Properties predicted by machine learning for known or invented materials.

Calculations on the La–Al antisite pair in orthorhombic AlLa2Sn2 [Immm, #71] (charge: 0) with ML-DFT (r2SCAN) yield an antisite pair formation energy (nearby sites) of 1.97 eV.

With ML-r2SCAN+rVV10, we obtain for amorphous La32Al26N21Ti21 oxide (remark: a learned potential made the glass) a formation energy relative to the pure elements of -3.18 eV atom⁻¹.